Estimated by a model fitted to DFT

| formula | method | remark | work of separation [J/m²] |
|---|---|---|---|
| nickel germanide (011)/platinum (100) stack | ML-r2SCAN+rVV10 | - | 3.62 |
| LaCd (110)/Bi2Al4O9 (010) stack | ML-r2SCAN+rVV10 | this method failed a lab check: work of separation | 2.05 |
| thallium (10-11)/Nb3Se4 (10-10) stack | ML-r2SCAN+rVV10 | - | 1.02 |
| Zr2Ni (110)/cadmium telluride (111)B stack | ML-r2SCAN+rVV10 | this method failed a lab check: work of separation | 2.33 |
| LaMg3 (100)/indium borate (10-14) stack | ML-r2SCAN+rVV10 | this method failed a lab check: work of separation | 2.01 |
| cobalt aluminide (110)/orthorhombic perovskite-structured sodium tantalate (001) interface | ML-r2SCAN+rVV10 | this method failed a lab check: a work of adhesion's change between two substrates | 1.03 |
| Pd3Te2 (010)/iron platinum (001) stack | ML-r2SCAN+rVV10 | - | 3.48 |
| yttrium phosphide (100)/praseodymium nitride (100) stack | ML-r2SCAN+rVV10 | this method failed a lab check: work of separation | 0.91 |
| lithium (110)/scandium dodecaboride (110) stack | ML-r2SCAN+rVV10 | - | 2.96 |
| beryllium (10-11)/nickel antimonide (0001) stack | ML-r2SCAN+rVV10 | - | 3.58 |
| titanium monosilicide (210)/lead (100) stack | ML-r2SCAN+rVV10 | - | 1.26 |
| Sb(0001) on Pd2Si(10−11) (Fe2P structure) | ML-r2SCAN+rVV10 | this method has passed no lab check, and failed one on pairs that react | 1.18 |
| P4/nmm Ba2OTe(001) on R-3 MnTiO3(10-14) | ML-r2SCAN+rVV10 | - | 0.57 |
| rhodium (100)/titanium monoxide (20-1) stack | ML-r2SCAN+rVV10 | - | 4.18 |
| strontium metaantimonate (10-11)/tin telluride (110) stack | ML-r2SCAN+rVV10 | - | 0.5 |
| Na(110) on B-ended AlB2(0001) (aluminium diboride structure) | ML-r2SCAN+rVV10 | this method has passed no lab check, and failed one on pairs that react | 2.02 |
| vanadium (110)/Ta-terminated ε-Fe2N-structured ditantalum nitride (0001) interface | ML-r2SCAN+rVV10 | this method has passed no lab check, and failed one on pairs that react | 5.64 |
| bismuth sulfide (100)/strontium pyroniobate (010) stack | ML-r2SCAN+rVV10 | - | 0.43 |
| NbGa3 (001)/CaAg (111) stack | ML-r2SCAN+rVV10 | - | 1.83 |
| Gd2BiO2 (001)/Sb2AsS2 (20-1) stack | ML-r2SCAN+rVV10 | this method failed a lab check: work of separation | 2.13 |
| Pnma Co2Si(001) on P4/mbm Nb3Si2(110) | ML-r2SCAN+rVV10 | - | 4.79 |
| palladium monogermanide (011)/ruthenium aluminide (110) stack | ML-r2SCAN+rVV10 | - | 2.79 |
| TbMg (110)/silicon ditelluride (0001) stack | ML-r2SCAN+rVV10 | - | 2.09 |
| PaAs2 (001)/copper zinc germanium selenide (001) stack | ML-r2SCAN+rVV10 | this method failed a lab check: work of separation | 1.18 |